# A fitted model's guesses for real and hypothetical materials (not calculations)

Crystal  Symmetry  Case  Method  VBM depth below vacuum [eV]
ordered MgHf0.5Ti0.5N2(01-18)  R-3m, no. 166  -  ML-PBEsol  4.1
MgCsSb(001)  P4/nmm, no. 129  -  ML-r2SCAN  1.7
InGa5S6H6F12(01-12)  P-3, no. 147  -  ML-r2SCAN  6.7
Fe2CaMgO5(20-1)  C2, no. 5  -  ML-r²SCAN+U  4.9
CoSb2O4  Fd-3m  (100) surface  ML-r2SCAN  4.7
Ac2CaO4(100)  Pmna, no. 53  -  ML-r2SCAN  4.4
Be4As2S(0001)  P3m1, no. 156  -  ML-r2SCAN  4.8
BaSi2PN5(100)  P212121, no. 19  -  ML-r2SCAN  4.4
Sr3CaSi2Hg2O9  P21/c  (010) surface  ML-r²SCAN+rVV10  5.5
NbV3O10(112)  P4/n, no. 85  -  ML-r²SCAN+rVV10  8.1
Ge3TiO8(010)  P-1, no. 2  -  ML-r2SCAN  8.1
Ca2NbTlO6(010)  Pna21, no. 33  -  ML-r2SCAN  6.4
La2TiTaO3N3  Pm  (10-1) surface  ML-r2SCAN  4.6
ordered Cs0.75Na0.25MgInAs2(100)  C2, no. 5  -  ML-r²SCAN+rVV10  2.2
InSI(100)  P21/c, no. 14  -  ML-r²SCAN+rVV10  6.7
CsCO2F  P21/m  (10-1) surface  ML-r2SCAN  6.2
Cu2SrSiS4(110)  I-42m, no. 121  -  ML-r2SCAN  4.1
AlSi3N5(001)  P21/m, no. 11  -  ML-r2SCAN  6.1
AgAsS2  P-1  (-221) surface  ML-r²SCAN+rVV10  5.5
YIn3Te6  P-31c  (3-1-21) surface  ML-r²SCAN+rVV10  5.6
Be4SnN4  Pmm2  (010) surface  ML-r2SCAN  5.2
RaBrF  P4/nmm  (001) surface  ML-r²SCAN+rVV10  7.3
Cs2Cd6Te7  P42nm  (100) surface  ML-r²SCAN+rVV10  4.9
C6H4FeN3O4S(101)  P-1, no. 2  -  ML-r2SCAN  6.1